monolayer TiS3 on AuAl2(111); ML-r2SCAN+rVV10; unrelaxed work of separation: 1.66 J/m²
triclinic Rb3Na3Sn5Hg3Te12S4 in P1; ML-r2SCAN; mean linear thermal expansion at 300 K: 21.0 ppm/K